These notes report only estimates from a machine-learned model of what the named methods would give, not calculations or measurements. Some random noise has been added.

According to ML-estimated r2SCAN, the interface segregation energy for the B_Si substitutional defect in the interfacial region of Zr5Te4 (relaxed from COD 8101423)/Si(110) (remark: an idealized interface) equals -1.2 eV.
If you need the interface segregation energy for Mn at an interstitial site at the interface between MgIn (relaxed from COD 1538230) and Si(001) (remark: an idealized interface), ML-estimated r2SCAN gives -2.08 eV.
The predicted best-site segregation energy (interface minus semiconductor interior) for an interface between Cu and Si(111) containing an interstitial B atom (remark: an idealized interface), using ML-estimated r2SCAN, is about -2.4 eV.
As for the Mo3Ge/Ge(001) heterointerface hosting F at an interstitial site (remark: an idealized interface), the segregation energy (final minus initial energy as the dopant leaves the semiconductor interior for the best interface site) with ML-estimated r2SCAN comes out at -1.42 eV.
The value we adopt for the ML-estimated r2SCAN segregation energy (negative when the best interface site is more stable than a site inside the semiconductor) of an interface between SrSi and Si(110) containing the Mg-on-Si substitution (remark: an idealized interface) is about -2.7 eV.
As for the F_i defect placed at the amorphous Hf0.6Mg0.4O1.6-on-Si(001) interface (remark: an idealized interface; a learned potential made the glass), the interface segregation energy (lowest-energy interface site minus semiconductor bulk site) with ML-estimated r2SCAN comes out at about -1.8 eV.
Turning to a single Ag interstitial placed at the amorphous Ta0.8Zr0.2O2.4-on-SiGe3(001) interface (remark: an idealized interface; a learned potential made the glass), the ML-estimated r2SCAN segregation energy (final minus initial energy as the dopant leaves the semiconductor interior for the best interface site) amounts to about -1.69 eV.
The ML-estimated r2SCAN number for the segregation energy per dopant atom of an extra Na atom between lattice sites at the interface that Si(001) forms with Ba (remark: an idealized interface) is -1.64 eV.
Next is a single B interstitial at the Si(001) face beneath a layer of amorphous SnO2 (remark: an idealized interface; a learned potential made the glass), where ML-estimated r2SCAN puts the segregation energy (minimum dopant energy over interface sites minus its energy within the semiconductor) at -4.07 eV.
